Task: estimate the ML-r2SCAN+rVV10 result for a-Ag₂₀Ge₁₃Te₆₇ (at.%) (remark: a learned potential made the glass).
Answer: ρ 6.35 g/cm^3

Task: estimate the ML-r2SCAN+rVV10 result for a-Y₀.₉₂Ca₀.₀₈O₀.₃₂₄N₀.₇₅₇ (remark: a learned potential made the glass).
Answer: ρ 4.84 g/cm^3

Q: What does ML-r2SCAN+rVV10 give for a-Ga₂₀Ge₃₈S₄₂ (at.%) (remark: a learned potential made the glass)?
A: The ρ is 4.00 g/cm^3.

Task: estimate the ML-r2SCAN+rVV10 result for a-(Al₂O₃)₀.₇(B₂O₃)₀.₃ (remark: a learned potential made the glass).
Answer: ρ 2.84 g/cm^3

Task: estimate the ML-r2SCAN+rVV10 result for a-(In₂O₃)₀.₆₉₅(WO₃)₀.₁₅₃(SnO₂)₀.₁₅₃ (remark: a learned potential made the glass).
Answer: ρ 6.93 g/cm^3

Task: estimate the ML-r2SCAN+rVV10 result for a-Si₀.₇₃Al₀.₂₇O₀.₄₁₄N₀.₉₆₇ (remark: a learned potential made the glass).
Answer: ρ 2.97 g/cm^3

Q: What does ML-r2SCAN+rVV10 give for a-(Al₂O₃)₀.₃₀₇(GeO₂)₀.₄₇₁(ZrO₂)₀.₂₂₂ (remark: a learned potential made the glass)?
A: The ρ is 4.11 g/cm^3.

Task: estimate the ML-r2SCAN+rVV10 result for melt-quenched amorphous Sc–Al–Hf–Si–O–N (14.1 at.% Sc, 13.7 at.% Al, 10.3 at.% Hf, 4.7 at.% Si, 28.6 at.% O and 28.6 at.% N) (remark: a learned potential made the glass).
Answer: ρ 5.27 g/cm^3

Task: estimate the ML-r2SCAN+rVV10 result for a-Ge₆₁Se₉S₃₀ (at.%) (remark: a learned potential made the glass).
Answer: ρ 4.24 g/cm^3

Task: estimate the ML-DFT-r2SCAN result for amorphous Fe₃₅Ni₃₁B₃₄ alloy (at.%) (remark: a learned potential made the glass).
Answer: ρ 7.45 g/cm^3

Task: estimate the ML-r2SCAN+rVV10 result for amorphous Si32Ag28W24Sn16 oxide (remark: a learned potential made the glass).
Answer: ρ 5.42 g/cm^3

Q: What does ML-r2SCAN+rVV10 give for a-(ZnO)₀.₇₁₈(Al₂O₃)₀.₁₀₅(HfO₂)₀.₁₇₇ (remark: a learned potential made the glass)?
A: The ρ is 5.92 g/cm^3.